Output of a DFT surrogate (not first-principles results)

Calculations on amorphous HfO₂ covered by Pb₃Ti with ML-r²SCAN (remark: a learned potential made the glass) yield an unrelaxed W_sep of 0.9 J/m².
With ML-r²SCAN, we obtain for amorphous HfSiO₄ covered by crystalline Ta₃Zr (remark: a learned potential made the glass) an unrelaxed W_sep of 2.6 J/m².
Calculations on CaRe on amorphous HfSiO4 with ML-r²SCAN (remark: a learned potential made the glass) yield an unrelaxed W_sep of 2.4 J/m².
With ML-r²SCAN, we obtain for largely disordered LaNb on amorphous SiO2 (remark: a learned potential made the glass) an unrelaxed W_sep of 3.0 J/m².
Calculations on amorphous Al₂O₃ covered by Lu₃Ni with ML-r²SCAN (remark: a learned potential made the glass) yield an unrelaxed W_sep of 3.9 J/m².
Calculations on amorphous Al₂O₃ covered by AgTc with ML-r²SCAN (remark: a learned potential made the glass) yield an unrelaxed W_sep of 0.6 J/m².
With ML-r²SCAN, we obtain for amorphous ZrO₂ covered by AuRe, with 7 O/nm² at the interface (remark: a learned potential made the glass) an unrelaxed W_sep of 2.4 J/m².
With ML-r²SCAN, we obtain for amorphous ZrO₂ covered by crystalline HfN (remark: a learned potential made the glass) an unrelaxed W_sep of 3.2 J/m².
Calculations on crystalline Mo3VN4 on amorphous HfO2 with 2 O/nm² between them with ML-r²SCAN (remark: a learned potential made the glass) yield an unrelaxed W_sep of 3.1 J/m².
Calculations on Fe3Y on amorphous HfSiO4 with 2 O/nm² between them with ML-r²SCAN (remark: a learned potential made the glass) yield an unrelaxed W_sep of 2.3 J/m².
Calculations on amorphous HfO₂ covered by crystalline TiN with ML-r²SCAN (remark: a learned potential made the glass) yield an unrelaxed W_sep of 1.8 J/m².
With ML-r²SCAN, we obtain for amorphous ZrO₂ covered by crystalline HfTaN₂ (remark: a learned potential made the glass) an unrelaxed W_sep of 1.4 J/m².
Calculations on amorphous ZrO₂ covered by crystalline ScOsC₂, with 7 O/nm² at the interface with ML-r²SCAN (remark: a learned potential made the glass) yield an unrelaxed W_sep of 3.3 J/m².
Calculations on crystalline Zr3HfC4 on amorphous Al2O3 with 2 O/nm² between them with ML-r²SCAN (remark: a learned potential made the glass) yield an unrelaxed W_sep of 3.2 J/m².
With ML-r²SCAN, we obtain for amorphous SiO₂ covered by Au₃Ag (remark: a learned potential made the glass) an unrelaxed W_sep of 0.2 J/m².
With ML-r²SCAN, we obtain for amorphous HfO₂ covered by W₃Tl (remark: a learned potential made the glass) an unrelaxed W_sep of 0.8 J/m².